A fitted model's guesses for materials that may not exist (not first-principles results):

| Formula | Symmetry | Theory | Shear modulus of elasticity [GPa] |
|---|---|---|---|
| SrPtZnGa2 | I-4m2 | ML-r2SCAN meta-GGA | 23.2 |
| KZr10Se2S2 | I4mm | ML-r2SCAN meta-GGA | 40.4 |
| hexagonal RbSc$_{12}$Te$_{15}$ | P$\bar{6}$2m, no. 189 | ML-r2SCAN+rVV10 | 17.5 |
| orthorhombic Ga$_{7}$Ir$_{8}$Th$_{12}$Zn | Immm, no. 71 | ML-r2SCAN meta-GGA | 38.4 |
| MgHfAu2 | R-3m | ML-r2SCAN meta-GGA | 38.5 |
| tetragonal CuLaMoNRu | P4/mmm, no. 123 | ML-r2SCAN meta-GGA | 66 |
| hexagonal Ag$_{6}$Ba$_{2}$Ga$_{3}$ | P$\bar{6}$2m, no. 189 | ML-r2SCAN meta-GGA | 14.6 |
| tetragonal CrNiRh$_{6}$ | P4/mmm, no. 123 | ML-r2SCAN meta-GGA | 140 |
| Zr3Ti4Fe16Cu | P-43m | ML-r2SCAN meta-GGA | 78 |
| hexagonal As$_{3}$H$_{3}$O$_{9}$Sc$_{2}$ | P6$_{3}$/m, no. 176 | ML-r2SCAN meta-GGA | 11.0 |
| triclinic BaCuMg | P1, no. 1 | ML-r2SCAN meta-GGA | 10.7 |
| orthorhombic Ag$_{18}$Rb$_{4}$Te$_{11}$ | P222$_{1}$, no. 17 | ML-r2SCAN+rVV10 | 13.2 |
| trigonal Br$_{4}$Cl$_{3}$Nb$_{3}$Te | P3m1, no. 156 | ML-r2SCAN+rVV10 | 16.2 |
| monoclinic Ba$_{4}$Hf$_{3}$O$_{12}$ | C2/m, no. 12 | ML-r2SCAN+rVV10 | 68 |
| orthorhombic RhSr$_{4}$ | Cmce, no. 64 | ML-r2SCAN+rVV10 | 9.5 |
| orthorhombic La$_{3}$Ni$_{2}$Sn$_{7}$ | Cmmm, no. 65 | ML-DFT-LDA | 38.8 |
| CeMgEr4Nb6O24 | P-1 | ML-r2SCAN meta-GGA | 64 |
| triclinic Cl$_{19}$Fe$_{3}$Mg$_{4}$Mn | P1, no. 1 | ML-r2SCAN+U+rVV10 | 10.1 |
| monoclinic ordered Zr$_{1.5}$Ti$_{0.5}$BeSiO$_{7}$ | C2/c, no. 15 | ML-DFT (PBEsol) | 93 |
| Li12Sc4Al9Cu5P6 | Pmma | ML-r2SCAN meta-GGA | 61 |
| monoclinic In$_{3}$Mn$_{2}$Pt$_{5}$Y$_{8}$Zn$_{6}$ | C2, no. 5 | ML-r2SCAN meta-GGA | 37.6 |
| orthorhombic La$_{2}$Pt$_{3}$Si$_{5}$ | Ibam, no. 72 | ML-r2SCAN meta-GGA | 71 |
| monoclinic AgCsHfOSe$_{2}$ | P2$_{1}$/m, no. 11 | ML-r2SCAN+rVV10 | 20.3 |
| trigonal I$_{2}$PTh$_{2}$ | P$\bar{3}$m1, no. 164 | ML-r2SCAN meta-GGA | 12.0 |